| Crystal | Theory | Shortest interatomic distance across the interface [angstrom] |
|---|---|---|
| cubic CaTe (100) covered by trigonal Ag$_{2}$F (01$\bar{1}$1) | ML-r2SCAN+rVV10 | 2.20 |
| orthorhombic GeAsSe (001) covered by tetragonal Ti$_{5}$Te$_{4}$ (100) | ML-r2SCAN+rVV10 | 2.88 |
| tetragonal BiOCl (001) covered by body-centered cubic Mo (110) | ML-r2SCAN+rVV10 | 2.54 |
| P63/mmc Li3P(0001) on Pbam PbZrO3(001) | ML-r2SCAN+rVV10 | 1.91 |
| orthorhombic BaCO$_{3}$ (001) covered by orthorhombic Pd$_{3}$B (001), coincidence cell 2 | ML-r2SCAN+rVV10 | 2.01 |
| GdIrSb (100) [F$\bar{4}$3m] covered by body-centered cubic Na (100) | ML-r2SCAN+rVV10 | 2.91 |
| Fm-3m Pt(100) on Immm Nb3B4(001) | ML-r2SCAN+rVV10 | 2.49 |
| cubic K$_{2}$O (110) covered by monoclinic Cu$_{2}$SiSe$_{3}$ (010) | ML-r2SCAN+rVV10 | 1.62 |
| tetragonal Bi$_{2}$O$_{2}$Te (103) covered by antifluorite K$_{2}$S (111) | ML-r2SCAN+rVV10 | 2.59 |
| scheelite ZrGeO$_{4}$ (001) covered by cubic GaSb (110), coincidence cell 3 | ML-r2SCAN+rVV10 | 2.01 |
| hexagonal K$_{3}$As (0001) covered by cubic SrO (100) | ML-r2SCAN+rVV10 | 2.65 |
| tetragonal Ga$_{2}$AsP (100) [zincblende (110)] covered by rhombohedral CrCl$_{3}$ (0001) | ML-r2SCAN+rVV10 | 3.51 |
| tetragonal CuInSe$_{2}$ (110) covered by MgCu2-type ZrW$_{2}$ (111) | ML-r2SCAN+rVV10 | 2.53 |
| Im-3 IrP3(110) on R-3m CuInO2(01-12) | ML-r2SCAN+rVV10 | 1.84 |
| PbFCl-type LaSF (001) covered by face-centered cubic Pb (100), coincidence cell 3 | ML-r2SCAN+rVV10 | 3.13 |
| orthorhombic BeSiN$_{2}$ (010) covered by hexagonal TaB$_{2}$ (0001) | ML-r2SCAN+rVV10 | 2.12 |
| Pm-3m LaZn(111) on P63mc BeO(10-10) | ML-r2SCAN+rVV10 | 2.33 |
| rhombohedral GeSb$_{2}$Te$_{4}$ (0001) covered by enargite-type Cu$_{3}$PSe$_{4}$ (010) | ML-r2SCAN+rVV10 | 3.18 |
| cubic Cs$_{2}$SnCl$_{6}$ (110) covered by orthorhombic CaSnO$_{3}$ (001), coincidence cell 2 | ML-r2SCAN+rVV10 | 2.75 |
| Fm-3m SrSe(100) on I-42d CuGaS2(101) | ML-r2SCAN+rVV10 | 2.38 |
| orthorhombic LaBO$_{3}$ (101) covered by rhombohedral RbYS$_{2}$ (11$\bar{2}$0) | ML-r2SCAN+rVV10 | 2.25 |
| P-3m1 Sb2Te(0001) on Cmcm Ta3N5(001) | ML-r2SCAN+rVV10 | 2.85 |
| orthorhombic PtSi (100) covered by cubic CdS (110) | ML-r2SCAN+rVV10 | 2.17 |
| P213 RhSi(111) on P-3m1 La2O3(0001) | ML-r2SCAN+rVV10 | 1.69 |